# Learned estimates of DFT results for real and hypothetical materials

We ran ML-r2SCAN+rVV10 shifted to the HSE06 gap on Ca4SiBr4 (Pma2) and found that its efficiency of an ideal solar cell 0.5 μm thick by direct absorption is 28 %.
When Ba3YAs2F15 (P4/mmm) is calculated with ML-r2SCAN+rVV10, the highest longitudinal phonon frequency at gamma is 583 cm-1.
When Au3Pd6RhTi2Y28 (P63/mmc, no. 194) is calculated with ML-r²SCAN, the width of hyperbolic range is 0.00 eV.
When SnTe2 (P21/c, no. 14) is calculated with ML-r2SCAN+D4, the density is 5.3 g/cm³.
We ran ML-r²SCAN on Hf4InP (I422, no. 97) and found that its least unscreened plasma energy over polarisations is 2.3 eV.
When F6Li2Y (P-1, no. 2) is calculated with ML-r²SCAN, the predicted least direct gap is 1.4 eV.
When Au15CuFe4 (P4/mmm, no. 123) is calculated with ML-r²SCAN, the volume is 16 Å³/atom.
We ran ML-r2SCAN+rVV10 on the (100) surface of Ca2GeSbAs (P21/m) (from the bulk band edges) and found that its electron affinity is 3.3 eV.
We ran ML-r2SCAN+rVV10 on LaZn (Fm-3m, no. 225) and found that its reflectance (550 nm) is 63 %.
We ran ML-r2SCAN+rVV10 on Pm-3m FeCo(110) on R-3m MgCN2(01-12) and found that its shortest distance across is 2.1 Å.
When B2MnZr2 (P4/mbm, no. 127) is calculated with ML-r²SCAN, the mean sound speed is 5.0 km/s.
We ran ML-r2SCAN+rVV10 shifted to the HSE06 gap on S5Sr4Zn (Immm, no. 71) and found that its Abbe number is 16.
When HoRbS2 (R-3m, no. 166) is calculated with ML-r2SCAN+rVV10, the elastic constant (C12) is 25 GPa.
We ran ML-r²SCAN on F6KLiRu (P4/n, no. 85) and found that its gap slope with pressure is -5 meV/GPa.
We ran ML-r2SCAN+rVV10 on PaAs(100) on top of copper(110), lattice match 3 and found that its contact potential is -1.3 eV.
We ran ML-r2SCAN+rVV10 shifted to the HSE06 gap on AsNSr2Zn (P21/m, no. 11) and found that its onset of direct absorption at 1 per μm is 1.9 eV.
When Ti6Sn4Te2S3O25 (P-421c) is calculated with ML-r2SCAN shifted to the HSE06 gap, the direct absorption at 589 nm is 0 per μm.
When Mn4NbPt (F-43m, no. 216) is calculated with ML-r²SCAN, the magnetisation is 0.03 T.
When BrH18LiN2O4Si8 (Fdd2, no. 43) is calculated with ML-r2SCAN with spin–orbit coupling, the valence spin splitting is 0.1 meV.
We ran ML-r²SCAN on Ac6Cu3Hg19Pd2 (Pm, no. 6) and found that its width of hyperbolic range is 0.00 eV.
When a N dopant on a Te site in CaCuSe2TeY (Cmcm, no. 63) is calculated with ML-DD-RSH-CAM (remark: further charges may be stable), the transition level below conduction band (0/-1) is 1.4 eV.
When Ca3O6Se (R-3, no. 148) (300 K) is calculated with ML-r²SCAN, the lattice thermal conductivity (c) is 9 W/(m K).
When an In0.3125Ga0.6875As0.375Sb0.625/Ga0.125In0.875As heterostructure, (001) orientation, at the in-plane lattice constant of In0.8125Ga0.1875As is calculated with ML-HSE06 with spin–orbit coupling, the predicted second layer's gap is 0.33 eV.
When Cr5Nd5O9S6 (R3m, no. 160) is calculated with ML-r²SCAN, the vibrational free energy (1000 K) is -263 meV/atom.